Surrogate-model predictions

monoclinic ZrO2 in P21/c, Al substituting for Zr paired with Se occupying one O site at nearest-neighbour distance by ML-predicted HSE06 (remark: shallow levels aren't counted) -> (+1/-1) level measured from the valence band maximum 2.08 eV
HfO2 in Pca21, one Ni atom in an interstitial position and Sc substituting for Hf on neighbouring sites by ML-HSE06 (remark: shallow levels aren't counted) -> +2/+1 ionization level above the VBM 1.42 eV
hexagonal BN, Y on B's site next to interstitial Co by estimated HSE06 (remark: shallow levels aren't counted) -> 0/-1 ionization level above the VBM 4.91 eV
hexagonal La2O3, interstitial Fe next to a single Sb atom replacing La by ML-estimated HSE06 (remark: shallow levels aren't counted) -> -2/-4 thermodynamic level (from VBM) 5.19 eV
β-Ga2O3, Ge in place of one Ga atom paired with W at a Ga site by ML-estimated HSE06 (remark: shallow levels aren't counted) -> location of ε(+4/+3) above the valence band edge 1.49 eV
zinc-blende CdTe in F-43m, Ga on Te's site next to Mg on Cd's site by ML-HSE06 (remark: shallow levels aren't counted) -> +1/0 level, VBM-referenced 0.39 eV
rutile SnO2, Al_Sn substitutional defect in the first coordination shell of Sc occupying one Sn site by estimated HSE06 (remark: shallow levels aren't counted) -> +1/0 level, VBM-referenced 0.45 eV
ceria (CeO2) in Fm-3m, B_Ce-Zr_Ce complex by estimated HSE06 (remark: shallow levels aren't counted) -> -1/-2 level, VBM-referenced 3.41 eV
2H-MoS2, one In atom in place of a host Mo atom and a single Sc atom replacing Mo side by side by surrogate HSE06 (remark: shallow levels aren't counted) -> location of ε(-1/-2) above the valence band edge 0.34 eV
alpha-Al2O3, Ca on Al's site next to interstitial O by ML-estimated HSE06 (remark: shallow levels aren't counted) -> E(+2/+1) − E_VBM 0.36 eV
quartz-type GeO2, 1NN complex of Lu occupying one Ge site with substitutional N on the O site by estimated HSE06 (remark: shallow levels aren't counted) -> (+1/0) level measured from the valence band maximum 2.22 eV
bixbyite In2O3, S_O substitution beside F replacing an O atom by surrogate HSE06 (remark: shallow levels aren't counted) -> +3/+1 level, VBM-referenced 1.23 eV
beta-Si3N4, complex of Li in place of one Si atom and Y in place of one Si atom by surrogate HSE06 (remark: shallow levels aren't counted) -> -1/-2 level relative to the VBM 1.87 eV
zinc-blende GaAs, Nb_Ga-O_As complex by ML-HSE06 (remark: shallow levels aren't counted) -> transition level above valence band (+1/-1) 0.97 eV
litharge-type SnO, nearest-neighbor pair of Sc in place of one Sn atom and a Nb_Sn substitution by surrogate HSE06 (remark: shallow levels aren't counted) -> thermodynamic +2/0 level above the valence band 0.05 eV
alpha-quartz SiO2 in P3221, Cd on Si's site next to interstitial K by estimated HSE06 (remark: shallow levels aren't counted) -> transition level above valence band (+1/0) 1.11 eV